Surrogate-model predictions

According to surrogate hybrid DFT (HSE06), the N–Ba complex (N(O)–Ba(Zn)) in wurtzite ZnO (remark: shallow levels aren't counted) has a (3+/0) level's depth below the conduction band minimum of 1.88 eV.
According to ML-hybrid DFT (HSE06), the Co–W complex (Co(i)–W(Hf)) in monoclinic HfO2 has an E_bind for (W(Hf)-Co(i))^{+} from W(Hf)^{0} + Co(i)^{+} (positive if bound) of 0.35 eV.
According to surrogate hybrid DFT (HSE06), C-vacancy-assisted migration of C-site Ta in 3C-SiC in No. 216 (charge state +1) has a migration barrier of 6.33 eV.
According to ML-hybrid DFT (HSE06), the Ni–Zr complex (Ni(i)–Zr(Al)) in alpha-Al2O3 has an E_bind for neutral pair from neutral constituents (positive if bound) of 0.89 eV.